README: all listed values are machine-learned estimates of what the stated method would give and should not be cited as calculations or measurements. Some random noise has been added.

For the best-site segregation energy (interface minus semiconductor interior) for the Ge_Si substitutional defect at the boundary between Si(111) and a film of Al (remark: an idealized interface), the ML-r2SCAN value is about -0.2 eV.
The segregation energy per dopant atom for substitutional Bi in the interfacial region of Sn/Si(001) (remark: an idealized interface), according to ML-r2SCAN, is -1.8 eV.
The pair binding strength (energy by which the neutral pair lies below its separate neutral constituents) for Ag occupying one Ge site and Br occupying one Si site on neighbouring sites in SiGe (F-43m), according to ML-HSE06, is 2.0 eV.
Applied to the nearest-neighbour configuration of Br at a site normally held by N and substitutional P on the N site in β-Si3N4, ML-HSE06 gives the pair stabilization energy (energy saved by combining two neutral defects into a neutral complex) as 1.19 eV.
For an overlayer of Cu(111) on Sr2TiO4(001) (K2NiF4 structure) with 12.0 atoms of N per square nanometre at the buried interface (remark: this method failed a lab check: a work of adhesion's change between two substrates), the relaxed adhesion energy (work per area to split the interface, minimized over which surface keeps the impurity) expected from ML-r2SCAN+rVV10 is 0.5 J/m2.
When substitutional P at the interface that Si(111) forms with Rh2Sn (relaxed from COD 1522864) (remark: an idealized interface) is treated with ML-r2SCAN, the best-site segregation energy (interface minus semiconductor interior) is about -1.22 eV.
If ML-r2SCAN+rVV10 is used for Nb2O5(111) (B-type pentoxide structure) covered first with P at 0.21 monolayer coverage and then with Ag(111) (remark: this method failed a lab check: a work of adhesion's change between two substrates), the resulting relaxed separation work is 0.5 J/m2.
This section concerns a layer of Au(111) on a substrate of Pt-ended delafossite-type PtCoO2(0001) with 8.3 atoms of B per square nanometre sandwiched between them (remark: this method has passed no lab check, and failed one on pairs that react), whose impurity-modified work of separation in ML-r2SCAN+rVV10 is 2.4 J/m².
Result for Te occupying one Ge site at the interface of Ge(110) with an overlayer of V3Si (remark: an idealized interface), ML-r2SCAN level, bulk-to-interface transfer energy (dopant energy at the best interface site minus that in the semiconductor): -2.6 eV.
[ML-r2SCAN] The segregation energy per atom (most stable interface position minus a position inside the semiconductor) for interstitial vanadium at the interface that Si(111) forms with TiGe2 (remark: an idealized interface) is about -1.6 eV.
ML-r2SCAN puts the interfacial dopant segregation energy for an interface between Mn5Ge3 and SiGe(110) containing interstitial Mo (remark: an idealized interface) at -2.11 eV.
Evaluating the pair binding strength (energy by which the neutral pair lies below its separate neutral constituents) for the nearest-neighbour pair of one In atom in place of a host Si atom and F at an interstitial site in SiGe, ordered as zinc blende (the real alloy is random) with ML-HSE06 gives 0.6 eV.
ML-HSE06 | an extra Ni atom between lattice sites trapped by a vacancy decorated with one Si on adjacent substitutional sites in Ge (Fd-3m) (remark: all defects neutral) | stepwise interstitial binding energy | 3.66 eV
Here the neutral binding energy (referenced to the two isolated neutral defects, positive if pairing is favoured) for one Ni atom in an interstitial position and the Al_i defect on neighbouring sites in Ge is given by ML-HSE06 as about 1.2 eV.
What does ML-HSE06 give for the cluster binding energy (isolated neutral vacancy and dopants minus the neutral cluster) of a monovacancy with two B and one Te substituted in its first shell in Si (Fd-3m)? 4.48 eV.
For a system consisting of Au(111)/Ta3N5(011) (pseudobrookite structure) with 13.4 atoms/nm² of C between film and substrate (remark: not checked against measurements), the ML-r2SCAN relaxed separation energy per unit area is 0.3 J/m².
Note that the ML-HSE06 defect binding energy (pair and separate parts all uncharged, positive means bound) for a pair of adjacent defects in In2O3 comprising Se substituting for O and an interstitial C atom is -0.45 eV.
